We used a machine-learned model to estimate what the named method would give for every value below; these are not calculations or measurements. Some random noise has been added.

For a film of Ni(001) on tetragonal zirconia-type ZrO2(101) with an amount of F equivalent to 1/4 ML at the interface (remark: this method failed a lab check: a work of adhesion's change between two substrates), the relaxed work of adhesion expected from ML-predicted r2SCAN+rVV10 is 1.3 J/m².
Checked the ML-predicted r2SCAN+rVV10 film-substrate work of separation (including relaxation, with the impurity remaining on the surface where it is more stable) for the interface between Ta(110) and AlN(11-20) (wurtzite structure) containing 6.2e14 Si atoms per square centimetre (remark: this method failed its lab check) and got 2.5 J/m².
Q: What is the ML-predicted r2SCAN+rVV10 work of adhesion (energy per area to part the interface into relaxed surfaces, leaving the impurity where the energy is lower) for the Bi(0001)/monoclinic tungsten trioxide-type WO3(-101) interface with S impurities at 2.6e14 cm⁻² (remark: this method failed a lab check: a work of adhesion's change between two substrates)? A: 0.48 J/m².
With exchange and correlation described by ML-predicted r2SCAN+rVV10, the relaxed work of adhesion for the Bi(0001)/baddeleyite-type ZrO2(001) boundary decorated with 7.5 Al atoms per square nanometre (remark: this method failed a lab check: a work of adhesion's change between two substrates) is 1.06 J/m2.
In the case of Ag(001) on WSi2(001) (molybdenum disilicide structure) with N at 2/3 monolayer coverage where the two meet (remark: this method has passed no lab check, and failed one on pairs that react), the separation energy per unit area (after relaxation, impurity kept on the side that minimizes the energy) from ML-predicted r2SCAN+rVV10 is about 1.7 J/m2.
